Estimates, from a fitted model

Columns: ML-estimated atomic volume [Å³]; ML-estimated melting temperature [K]; ML-estimated bulk modulus [gigapascals]
Y2TlS: 24, 1869, 78
K3YSi3O9: 15.1, 1585, 63
Sr4MgB4H6Si2O18: 10.2, 1259, 80
NaAuPt4: 17.2, 1575, 180
TiB2Ir3: 11.8, 2160, 310
AgCH4O2F4: 10.6, 387, 20
BiCdPS4: 24, 993, 31
In0.1Mg0.9Br2: 28, 906, 20
Pr2Mn3Ag9P7: 18.0, 1266, 90
KScCl3: 26, 932, 23
YSiAu0.4Pd0.6: 19.1, 1780, 110
Ce3Sn5: 28, 1509, 61
K2Ni3C8N8O8: 15.0, 787, 26
CsEuAs4O12: 15.4, 1216, 51
NdAgPd: 21, 1278, 80
TlAuBr3: 31, 577, 17
BaSrSi4Nb4O4: 16.1, 2008, 130
Sr3Al2Cl12: 27, 751, 25
elpasolite Cs2NaTbF6: 18.7, 1213, 36
NbS0.04Te1.96: 26, 1497, 44
Na3Ca2ReO6: 12.4, 1548, 80
Ca4Nb2O9: 12.8, 2262, 130
Mg3GaSb3: 28, 976, 40
HoHf2AgS5: 21, 1793, 80
orthorhombic SrFe2S2Se (Pmmn, orthorhombic): 22, 1410, 44
IrGe5O2P4H6Cl: 16.3, 725, 28
H5PbB2SO6Cl: 11.4, 707, 32
Ba0.98Sr0.02Sc2O4: 13.9, 2245, 130
MnCN2: 11.9, 1354, 90
Cs2FeS2: 32, 1137, 21
KSrZrF7: 14.9, 1106, 43
Au10Ge3: 17.1, 846, 120